# Surrogate-model predictions (not first-principles results)

RbBiCr2O8 (space group Pnna, #52)
functional: ML-DFT-r2SCAN
electron effective mass: 3 mₑ

Sn2VO6 (space group C2/m, #12)
functional: ML-r²SCAN and PBEsol+U
electronic part of the relative permittivity (ε_el): 6.3

amorphous zinc barium titanium oxide (Ba/(Zn+Ba+Ti) = 0.32, Ti/(Zn+Ba+Ti) = 0.13)
functional: ML-r²SCAN with HSE06's shift
remark: a learned potential made the glass; this method failed a lab check
estimated Tauc optical gap: 3.5 eV

Th8Mg7As7IN8 (space group Pmmm), neutral N vacancy, N-rich
functional: ML-DFT-r2SCAN
E_f: 3.7 eV

HfW2/diamond (111) Schottky junction
functional: ML-r²SCAN with HSE06 band edges
remark: this method failed a lab check
electron Schottky barrier: 4.2 eV

TlLuS2 (space group R-3m), N on S's site, in the growth that favours it most
functional: ML-r²SCAN+rVV10 with HSE06 band edges
remark: further charges may be stable
defect formation energy with E_F halfway between the VBM and CBM: 1.2 eV

a-Ag–Ti–Se (46 at.% Ag, 12 at.% Ti and 42 at.% Se)
functional: ML-r²SCAN with HSE06's shift
remark: a learned potential made the glass; this method failed a lab check
estimated Tauc optical gap: 1.6 eV

FeAs2 (010) with a Si3Ge (110) [diamond structure (100)] overlayer
functional: ML-r²SCAN+rVV10 with HSE06 band edges
valence band offset of the film with respect to the substrate: 0.5 eV

RaNb8O14 (space group Pbam), N on O's site
functional: ML-r²SCAN with HSE06 band edges
remark: further charges may be stable
acceptor ionization energy (0/-1): 0.5 eV

a-TiSiON (21 at.% Ti, 15.9 at.% Si, 41.6 at.% O and 21.5 at.% N)
functional: ML-DFT-r2SCAN
remark: a learned potential made the glass
formation energy: -2.2 eV atom⁻¹

a-Ge–Si–As–Se (7 at.% Ge, 7 at.% Si, 15 at.% As and 71 at.% Se)
functional: ML-r²SCAN+D3
remark: a learned potential made the glass
formation energy: -0.1 eV atom⁻¹

Fd-3m ScNi2(111) on R-3 CrCl3(0001)
functional: ML-r²SCAN+rVV10
remark: this method failed a lab check
work of separation (WoS): 1.6 J m⁻²